Estimated by a model fitted to DFT

formula, method, remark, work of separation [J/m²]
cubic ScPt3(111) deposited on monoclinic Pt6Si5(001), estimated r²SCAN+rVV10, -, 3.47
fcc Cu(111) deposited on kagome CoSn(0001), estimated r²SCAN+rVV10, -, 3.27
tetragonal SrHCl(001) deposited on orthorhombic Sr3As4(110), estimated r²SCAN+rVV10, -, 0.41
Fd-3m YIr2(110) on Imm2 Cu2SnTe3(010), estimated r²SCAN+rVV10, -, 2.39
tetragonal Zr2Ni(110) deposited on fcc Cu(100), estimated r²SCAN+rVV10, -, 3.41
cubic YIr2(110) deposited on rhombohedral LaCuO3(10-14), estimated r²SCAN+rVV10, -, 3.98
hexagonal BeO(11-20) deposited on orthorhombic SrCaSi(001), estimated r²SCAN+rVV10, -, 0.57
tetragonal Ta2Si(211) deposited on hexagonal BeO(11-20), estimated r²SCAN+rVV10, this method failed a lab check: work of separation, 0.82